Estimates, from a fitted model

# ML-estimated thermal conductivity [W/(cm K)]; ML-estimated bulk modulus B [gigapascals]; ML-estimated average atomic volume [Å³]
PdSbO0.25Se0.75 0.092 90 19.92
Cu0.31Ag0.69I 0.00304 27 32.1
Be3BaCl8 0.0125 21 24.1
NbHgS3 0.0103 39 21.7
Si0.08Mn0.92O 0.0365 140 11.46
Zr0.51Ti0.49RuSb 0.066 140 19.38
AlSiTe3 0.0124 32 29.3
PdNb2S6 0.130 51 18.96